Machine-learning estimates, not calculations

[surrogate HSE] 4H-SiC [P63mc], vacancy of Si next to interstitial Ni: binding energy (positive if they attract) (Fermi level at the conduction band's bottom) = 2.61 eV